Estimates, from a fitted model

# ML-estimated Debye temperature [K]; ML-estimated thermal conductivity λ [W/(cm K)]; ML-estimated incompressibility [GPa]; ML-estimated T_m [kelvins]
CeAl<sub>2</sub>Ge<sub>2</sub>: 295 0.221 75 1412
H<sub>1.4</sub>F<sub>0.6</sub>: 213 0.0309 4.91 102
CaY2MgO5: 542 0.0263 134 2197
NaEu<sub>3</sub>TbSe<sub>5</sub>: 218 0.0133 46.2 1747
SrCuSi: 294 0.212 60 1247
Tl0.97Au0.03Bi2: 101 0.070 39.8 502
Sr<sub>4</sub>PBiO (I4mm): 245 0.0097 47.6 1660
chromium diarsenide: 431 0.064 121 1324